## Si0.59375Ge0.34375Sn0.0625–Si1−xGex (x = 0.5625) heterointerface, coherently strained to (110)-oriented Si
ML-HSE06 with spin–orbit coupling results
estimated band gap E_g of Si0.59375Ge0.34375Sn0.0625: 0.52 eV

## Si1−xGex (x = 0.75)–In0.4375Ga0.5625As0.1875P0.8125 heterointerface, coherently strained to (001)-oriented GaAs0.125P0.875
ML-HSE06 with spin–orbit coupling results
estimated band gap E_g of Si0.25Ge0.75: 0.8 eV

## GaAs0.4375P0.4375Sb0.125–AlxGa1−xP (x = 0.5) heterointerface, coherently strained to (110)-oriented GaP
ML-HSE06 with spin–orbit coupling results
estimated band gap E_g of GaAs0.4375P0.4375Sb0.125: 1.1 eV

## In0.125Ga0.875As0.5625P0.4375–Zn0.875Cd0.125S0.5Se0.3125Te0.1875 heterointerface, coherently strained to (110)-oriented Al0.9375Ga0.0625As
ML-HSE06 with spin–orbit coupling results
estimated band gap E_g of In0.125Ga0.875As0.5625P0.4375: 1.5 eV

## Si1−xGex (x = 0.90625)–Ge1−xSix (x = 0.0625) heterointerface, coherently strained to (110)-oriented GaAs
ML-HSE06 with spin–orbit coupling results
estimated band gap E_g of Si0.09375Ge0.90625: 0.8 eV

## InxAl1−xAs (x = 0.5)–InxAl1−xSb (x = 0.0625) heterointerface, coherently strained to (001)-oriented AlAs0.125Sb0.875
ML-HSE06 with spin–orbit coupling results
estimated band gap E_g of In0.5Al0.5As: 0.9 eV

## Hg0.0625Cd0.8125Mg0.125S0.125Se0.875–Zn0.625Cd0.3125Mg0.0625Se heterointerface, coherently strained to (001)-oriented Zn0.625Cd0.375Se
ML-HSE06 with spin–orbit coupling results
estimated band gap E_g of Hg0.0625Cd0.8125Mg0.125S0.125Se0.875: 1.5 eV

## In0.5625Ga0.4375As/In0.625Al0.375As0.875Sb0.125 on InP(110)
ML-HSE06 with spin–orbit coupling results
estimated band gap E_g of In0.5625Ga0.4375As: 0.6 eV